Approximate values from a learned model for known or invented materials (not calculations).

ML-r²SCAN, quasi-harmonic to first order run on MnPt2Ge3 (space group Pnma) finished: r²SCAN orientation-averaged coefficient of linear thermal expansion at room temperature = 11.4 10⁻⁶/K
ML-r²SCAN run on FrTl2F7(310) slab (space group Cmmm), from the bulk band edges finished: ionization potential (IP) = 8.93 eV